Approximate values: calculated results with some random noise added.

Method: approximate r²SCAN+rVV10 with HSE06 band edges; property: electron barrier from the lower sheet into the upper; structure: the SnS₂/HfS₂ vdW heterojunction; value: about -0.2 eV.
For the electron barrier from the lower sheet into the upper of ZrSeS on Sb2Te3, approximate r²SCAN+rVV10 with HSE06 band edges yields -0.18 eV.
Density functional theory with approximate r²SCAN+rVV10 with HSE06 band edges puts the electron barrier from the lower sheet into the upper for PbO on PtSeTe at 1.48 eV.
Within approximate r²SCAN+rVV10 with HSE06 band edges, the electron barrier from the lower sheet into the upper for the SnS₂/MoTe₂ vdW heterojunction (remark: unreliable, as it has next to no gap) comes to -1.4 eV.
The predicted electron barrier from the lower sheet into the upper for the ZrS₂/WSeTe vdW heterojunction (remark: unreliable, as it has next to no gap), using approximate r²SCAN+rVV10 with HSE06 band edges, is -1.3 eV.
For SnS2 on HfNCl, the approximate r²SCAN+rVV10 with HSE06 band edges electron barrier from the lower sheet into the upper is -0.98 eV.
Our approximate r²SCAN+rVV10 with HSE06 band edges estimate of the electron barrier from the lower sheet into the upper for the CdCl₂/In2Se3-tet vdW heterojunction is 0.2 eV.
According to approximate r²SCAN+rVV10 with HSE06 band edges, the electron barrier from the lower sheet into the upper for the GaS/Sb₂Te₂Se vdW heterojunction equals about 0.6 eV.
For the electron barrier from the lower sheet into the upper of the MoSSe/MoSeTe vdW heterojunction, approximate r²SCAN+rVV10 with HSE06 band edges yields about -0.37 eV.
For the SnSb₂Te₄/Bi₂Te₂S vdW heterojunction (remark: unreliable, as it has next to no gap), the electron barrier from the lower sheet into the upper expected from approximate r²SCAN+rVV10 with HSE06 band edges is 0.48 eV.
The approximate r²SCAN+rVV10 with HSE06 band edges data give the electron barrier from the lower sheet into the upper for SiH on SnSe2 (remark: unreliable, as it has next to no gap) as about 2.2 eV.
For the TeO₂/WSe₂ vdW heterojunction, the approximate r²SCAN+rVV10 with HSE06 band edges electron barrier from the lower sheet into the upper is 0.5 eV.
With approximate r²SCAN+rVV10 with HSE06 band edges, the electron barrier from the lower sheet into the upper for Mo0.5W0.5Te2 on HfSeS is about 0.80 eV.
In the approximate r²SCAN+rVV10 with HSE06 band edges description of the CaI₂/Bi₂Se₃ vdW heterojunction, the electron barrier from the lower sheet into the upper is about 2.64 eV.
Q: What is the approximate r²SCAN+rVV10 with HSE06 band edges electron barrier from the lower sheet into the upper for the InSe/HfNBr vdW heterojunction? A: -0.01 eV.
